Learned estimates of DFT results.

| crystal | space group | system | method | remark | (1+/0) donor level above the valence band [eV] |
|---|---|---|---|---|---|
| BaCa<sub>2</sub>(PO<sub>4</sub>)<sub>2</sub> | P2<sub>1</sub>/c | Ga on the O site | ML-r2SCAN with HSE06 band edges | further charges may be stable | 3.7 |
| Ag<sub>2</sub>CdGeTeSe<sub>3</sub> | Cm | Ce on the Cd site | ML-r2SCAN+rVV10 with HSE06 band edges | further charges may be stable | 0.6 |
| barium silver indium telluride BaAgInTe<sub>3</sub> | P2<sub>1</sub>/m | I on the Te site | ML-HSE | further charges may be stable | 0.9 |
| In<sub>8</sub>Ge<sub>3</sub>Sb<sub>2</sub>S<sub>11</sub> | I-42d | antisite S on the Ge sublattice | ML-r2SCAN+rVV10 with HSE06 band edges | further charges may be stable | 0.9 |
| zinc tantalum oxide ZnTa<sub>2</sub>O<sub>6</sub> | C2/m | vacant Ta site | ML-r2SCAN with HSE06 band edges | further charges may be stable | 1.0 |
| SiC | F-43m | B on C's site | ML-r²SCAN | further charges may be stable | 0.2 |
| gallium vanadium oxide GaV<sub>3</sub>O<sub>9</sub> | C2/m | vacant vanadium site | ML-DD-RSH-CAM | further charges may be stable | 1.9 |
| NaTmZrSe4 | P2/c | Na on Tm's site | ML-HSE | further charges may be stable; 4f levels left out | 0.1 |
| RbSi<sub>2</sub>SnBiAs<sub>18</sub> | R-3 | antisite Rb on the Sn sublattice | ML-r2SCAN with HSE06 band edges | further charges may be stable | 0.2 |
| zinc phosphide ZnP<sub>2</sub> | P4<sub>3</sub>2<sub>1</sub>2 | vacant P site | ML-HSE | further charges may be stable | 0.9 |
| magnesium titanium cadmium oxide Mg<sub>3</sub>Ti<sub>2</sub>CdO<sub>8</sub> | P4<sub>3</sub>22 | Li interstitial | ML-DD-RSH-CAM | further charges may be stable | 5.1 |
| PtIn6Ge2O9 | Fm-3m | Sn on In's site | ML-r2SCAN with HSE06 band edges | further charges may be stable | 2.3 |
| NaPbB<sub>5</sub>O<sub>9</sub> | P2<sub>1</sub>/c | Mg on the Na site | ML-r2SCAN with HSE06 band edges | further charges may be stable | 4.5 |
| titanium oxide TiO<sub>2</sub> | Pbcn | F on the O site | ML-HSE | further charges may be stable | 3.7 |
| Sc<sub>2</sub>Se<sub>4</sub>O<sub>9</sub>F<sub>4</sub> | P-1 | Br on the O site | ML-r2SCAN+rVV10 with HSE06 band edges | further charges may be stable | 2.6 |
| lutetium tungsten oxide Lu<sub>2</sub>W<sub>2</sub>O<sub>9</sub> | Cmc2<sub>1</sub> | antisite Lu on the W sublattice | ML-DD-RSH-CAM | further charges may be stable | 1.8 |